The numbers that follow are not calculations or measurements: all are machine-learned estimates of what the specified method would give. Some random noise has been added.

At the ML-estimated HSE06 level, the binding energy Eb (energy released on pairing) for neutral pair from neutral constituents for the Hf_{Ge}–Sn_{Ge} pair in diamond-cubic germanium is 0.5 eV.
ML-estimated r2SCAN+rVV10 predicts the relaxed work of separation (cost per unit area of detaching the film, with the impurity on the more favourable face) for the Na(110)/polar orthorhombic hafnia-type ZrO2(210) stack with chlorine at a dose of 1.0e15 cm^-2 between the layers (remark: this method failed a lab check: a work of adhesion's change between two substrates) to be about 1.1 J m⁻².
The predicted interstitial binding energy (relative to the existing neutral cluster and a distant neutral interstitial, positive if bound) for an interstitial oxygen atom added to the Sn4V cluster in diamond-cubic germanium, using ML-estimated HSE06, is 1.46 eV.
As for Cd(0001) on Ti2N(110) with 1.57 ML of hydrogen trapped beneath the film (remark: this method has passed no lab check, and failed one on pairs that react), the relaxed film-substrate work of separation with ML-estimated r2SCAN+rVV10 comes out at 1.1 J m⁻².
Going by ML-estimated HSE06, the sequential binding energy (energy with which the preformed neutral cluster holds one further neutral interstitial) for a vacancy with three Se on neighbouring lattice sites in diamond cubic silicon after capturing interstitial boron should be 1.31 eV.
Property: binding energy of the added interstitial; system: a monovacancy with four B substituted in its first shell in α-germanium with an interstitial cobalt atom attached (remark: all defects neutral); ML-estimated HSE06 value: 1.94 eV.
For one zirconium atom in an interstitial position at the Mg/Ge(100) interface (remark: an idealized interface), ML-estimated r2SCAN gives the segregation energy (minimum dopant energy over interface sites minus its energy within the semiconductor) as about -1.4 eV.
The ML-estimated r2SCAN number for the dopant segregation energy of one silicon atom in place of a host Ge atom at the boundary between Ge(110) and a film of Ni2Si (remark: an idealized interface) is about -0.5 eV.
Using ML-estimated r2SCAN, we find that the work of separation (relaxed, with the impurity staying on whichever surface gives the lower energy) for RuAl(110) in contact with Sr-terminated SrHfO3(101) across an interface containing 13.6 phosphorus atoms per square nanometre (remark: not checked against measurements) is 0.59 J m⁻².
Next is a substitutional bismuth atom located at the Si(100)/LaZn4 (relaxed from COD 2018489) boundary (remark: an idealized interface), where ML-estimated r2SCAN puts the interface segregation energy (lowest-energy interface site minus semiconductor bulk site) at -2.0 eV.
In the ML-estimated r2SCAN description of the Cl_i defect at an interface site in the Y3Si5/SiGe(110) stack (remark: an idealized interface), the interfacial segregation energy (energy at the preferred interface site, taking the semiconductor interior as zero) is -4.4 eV.
As for substitutional aluminum on the Si site at the plane of contact between HfRh3 and Si(111) (remark: an idealized interface), the interfacial segregation energy with ML-estimated r2SCAN comes out at -1.6 eV.
